Surrogate-model predictions

Calculations on a NbTe₄(100) (P4/mcc)/Sr₂PdO₃(001) (Immm) stack with ML-r2SCAN+rVV10 (remark: this method failed a lab check: work of separation) yield a work of separation of 0.5 J/m².
Calculations on a CuInS₂(110) (I4̄2d)/MgSe(100) (Fm3̄m) stack with ML-r2SCAN+rVV10 yield a work of separation of 0.6 J/m².
Calculations on NiAl(110) on Ti-ended PbTiO3(100) (tetragonal perovskite structure) with ML-r2SCAN+rVV10 (remark: this method failed a lab check: a work of adhesion's change between two substrates) yield a work of separation of 1.6 J/m².
Calculations on a Sn(101) (I4₁/amd)/BaAg₂(011) (Imma) stack with ML-r2SCAN+rVV10 yield a work of separation of 1.2 J/m².
With ML-r2SCAN+rVV10, we obtain for a Li₂Se(110) (Fm3̄m)/BaBiO₃(111) (C2/m) stack a work of separation of 1 J/m².
With ML-r2SCAN+rVV10, we obtain for a Mo₃B₂(110) (P4/mbm)/GaSb(110) (F4̄3m) stack (remark: this method failed a lab check: work of separation) a work of separation of 2.7 J/m².
With ML-r2SCAN+rVV10, we obtain for a HfTe₂(0001) (P3̄m1)/LaOCl(001) (P4/nmm) stack (remark: this method failed a lab check: work of separation) a work of separation of 0.2 J/m².
With ML-r2SCAN+rVV10, we obtain for an Ir₂P(110) (Fm3̄m)/GdScO₃(100) (Pnma) stack (remark: this method failed a lab check: work of separation) a work of separation of 1.9 J/m².
With ML-r2SCAN+rVV10, we obtain for Ga-terminated Ti₂GaC(0001) with a Li(110) overlayer (remark: this method has passed no lab check, and failed one on pairs that react) a work of separation of 2 J/m².
Calculations on a Cu₂ZnSiTe₄(110) (I4̄2m)/Pb₂O₃(101̄) (P2₁/c) stack with ML-r2SCAN+rVV10 yield a work of separation of 0.7 J/m².
Calculations on a WB₂(101̄2) (P6₃/mmc)/WC(101̄0) (P6̄m2) stack with ML-r2SCAN+rVV10 yield a work of separation of 4.1 J/m².
Calculations on a HfRu(100) (Pm3̄m)/PrHg(110) (Pm3̄m) stack with ML-r2SCAN+rVV10 yield a work of separation of 3.3 J/m².
Calculations on a NdCd(110) (Pm3̄m)/Cs₂TeCl₆(110) (Fm3̄m) stack with ML-r2SCAN+rVV10 (remark: this method failed a lab check: work of separation) yield a work of separation of 1.5 J/m².
With ML-r2SCAN+rVV10, we obtain for P63/mmc Dy(10-10) on Pnma PdGe(101) a work of separation of 3.2 J/m².
Calculations on Im-3 IrP3(100) on Fm-3m NaCl(100) with ML-r2SCAN+rVV10 yield a work of separation of 0.3 J/m².
Calculations on a CoSi₂(110) (Fm3̄m)/YH₂(111) (Fm3̄m) stack with ML-r2SCAN+rVV10 yield a work of separation of 2.3 J/m².
With ML-r2SCAN+rVV10, we obtain for Pm-3m BaSnO3(100) on Pnnm FeP2(101) a work of separation of 1.6 J/m².
With ML-r2SCAN+rVV10, we obtain for a MgAg(110) (Pm3̄m)/NdS(100) (Fm3̄m) stack a work of separation of 1 J/m².
With ML-r2SCAN+rVV10, we obtain for a Nb(110) (Im3̄m)/Sr₂ZnN₂(001) (I4/mmm) stack (remark: this method failed a lab check: work of separation) a work of separation of 2 J/m².
With ML-r2SCAN+rVV10, we obtain for a Nb₅Si₃(100) (I4/mcm)/Bi₂Ru₂O₇(100) (Fd3̄m) stack a work of separation of 3.5 J/m².
With ML-r2SCAN+rVV10, we obtain for a Mg₂NF(001) (I4₁/amd)/KSmS₂(101̄4) (R3̄m) stack a work of separation of 1 J/m².
Calculations on an AgAlS₂(110) (I4̄2d)/GeO₂(110) (P4₂/mnm) stack with ML-r2SCAN+rVV10 yield a work of separation of 0.7 J/m².
With ML-r2SCAN+rVV10, we obtain for a LaSn₃(111) (Pm3̄m)/PtSe₂(0001) (P3̄m1) stack a work of separation of 0.8 J/m².
With ML-r2SCAN+rVV10, we obtain for a ZrPtGe(100) (Pnma)/Ti₅Si₃(101̄0) (P6₃/mcm) stack a work of separation of 3.9 J/m².
Calculations on rock salt-type TaN(001) with a Be(0001) overlayer with ML-r2SCAN+rVV10 (remark: this method has passed no lab check, and failed one on pairs that react) yield a work of separation of 2.6 J/m².
With ML-r2SCAN+rVV10, we obtain for a PtSe₂(0001) (P3̄m1)/Bi₂O₂Se(101) (I4/mmm) stack (remark: this method failed a lab check: work of separation) a work of separation of 0.4 J/m².
With ML-r2SCAN+rVV10, we obtain for a W₂B(101) (I4/mcm)/InGaSb₂(001) (P4̄m2) [zincblende (100)] stack (remark: this method failed a lab check: work of separation) a work of separation of 2.6 J/m².
With ML-r2SCAN+rVV10, we obtain for a CuAl₂(110) (I4/mcm)/Cu(110) (Fm3̄m) stack a work of separation of 3.1 J/m².
With ML-r2SCAN+rVV10, we obtain for P63/mmc Os(0001) on Pm-3m Ni3Si(100) a work of separation of 5.8 J/m².
With ML-r2SCAN+rVV10, we obtain for a Ti₃Al(202̄1) (P6₃/mmc)/TaN(112̄0) (P6̄m2) stack a work of separation of 4.6 J/m².
With ML-r2SCAN+rVV10, we obtain for β-silicon nitride-type Si₃N₄(101̄0) with a Sc(0001) overlayer (remark: this method failed its lab check) a work of separation of 3.1 J/m².
Calculations on Pm-3m LuMg(110) on P-3m1 TiTe2(0001) with ML-r2SCAN+rVV10 yield a work of separation of 1.6 J/m².